Estimated by a model fitted to DFT

## θ-Al2O3, nearest-neighbour configuration of the Nb_Al substitutional defect and the Fe_i defect
surrogate HSE06 results
remark: shallow levels aren't counted
+1/0 level relative to the VBM: 4.33 eV

## litharge-type SnO, complex of an extra, interstitial beryllium atom and a N_i interstitial
ML-HSE06 results
binding energy (positive if they attract) (Be_i(+2) + N_i(-1) → Be_i–N_i(+1)): 1.51 eV

## monoclinic ZrO2, single Mo atom replacing Zr immediately neighbouring the Nb_Zr substitutional defect
surrogate HSE06 results
remark: shallow levels aren't counted
+3/+2 level relative to the VBM: 2.61 eV

## w-AlN, one Hf atom in place of a host Al atom in the first coordination shell of the Na interstitial
ML-HSE06 results
association energy for Hf_Al(0) + Na_i(+1) → Hf_Al–Na_i(+1): 0.41 eV

## zinc-blende CdTe, interstitial Be and In occupying one Cd site side by side
surrogate HSE06 results
remark: shallow levels aren't counted
E(+3/+1) − E_VBM: 1.05 eV

## Cu2O [Pn-3m], S_O-Na_i pair
surrogate HSE06 results
binding energy (positive if they attract) (S_O(0) + Na_i(+1) → S_O–Na_i(+1)): 0.08 eV

## 4H-SiC, interstitial H paired with a Na interstitial
ML-estimated HSE06 results
neutral complex dissociation energy: 2.84 eV

## GaAs, C atom at an interstitial site with charge +2, zinc-blende
ML-predicted r2SCAN results
kinetic barrier to long-range diffusion: 0.98 eV

## bixbyite Y2O3, Ag at an Y site next to Sn at an Y site
ML-HSE06 results
remark: shallow levels aren't counted
ε(0/-1) − E_V: 1.66 eV

## monoclinic HfO2, complex of F on the O site and a Ni atom at an interstitial site
ML-HSE06 results
neutral binding energy: 0.76 eV

## bixbyite Sc2O3, Mg at a Sc site paired with a Ni atom at an interstitial site
ML-HSE06 results
reaction energy gain for Mg_Sc(-1) + Ni_i(+2) → Mg_Sc–Ni_i(+1): 1.03 eV

## wurtzite GaN, Y on Ga's site next to a vacancy of N
ML-predicted HSE06 results
pair binding energy (Y_Ga(0) + v_N(0) → Y_Ga–v_N(0)): 0.85 eV